Estimates, from a fitted model

Columns: ML-estimated fundamental gap [electron volts]; ML-estimated Debye temperature [kelvin]; ML-estimated linear thermal expansion coefficient [10⁻⁶/K]; ML-estimated formation energy [eV/atom]; ML-estimated bulk modulus [GPa]
CsSc₃P₂S₁₀: 2.41, 276, 14, -1.4, 31.6
Ba3Fe2O6: 2.45, 339, 11, -2.5, 98
In₀.₇Al₀.₂As₀.₃P₀.₈: 1.56, 301, 5.7, -0.40, 66
CoNbO₃: 2.10, 462, 9, -2.3, 167
Pr₂CdO₄: 3.52, 340, 10, -3.0, 119
Ba(ScSe₂)₂: 1.74, 260, 13, -2.1, 58
Cu₁.₈₉Ni₀.₁₁O: 2.39, 196, 1.5, -0.62, 116
SmAgGeSe₄: 1.72, 199, 11, -1.0, 43.6
MgSc₆S₁₀: 2.43, 391, 9, -2.1, 80
BaMgGeS4: 3.45, 259, 13, -1.5, 35.5
KP₃O₈: 7.64, 381, 23, -2.4, 30.5
Co(AsCS)₂: 1.71, 237, 16, 0.16, 22.6
K₂.₉Rb₀.₁BAs₂: 1.96, 179, 30, -0.45, 16.6
Ca3SrTa2O9: 4.77, 446, 10, -3.3, 123
Cu2GeSe0.2S2.8: 1.56, 320, 10, -0.38, 78
ordered MnTe₀.₅S₀.₅: 2.15, 207, 7.8, -0.74, 45.7
BaAg0.5Cu0.5As: 0.77, 244, 15, -0.8, 53
H₄Co₃Ru₄I₄O₄: 1.52, 185, 16, -0.56, 32.2
ScZn₀.₆Cu₀.₄RhO₄: 1.90, 439, 6.9, -2.1, 170
PtS₁.₇₈Te₀.₂₂: 0.89, 242, 10, -0.34, 51
BaCu₁.₃₄In₀.₆₆P₂: 1.08, 308, 13, -0.69, 61
SrZnSiSe₄: 3.21, 234, 14, -1.2, 38.3
AlV(GeO₄)₂: 3.62, 452, 3.2, -2.3, 68
CoNiSb₂Ti₂: 0.37, 385, 10, -0.63, 129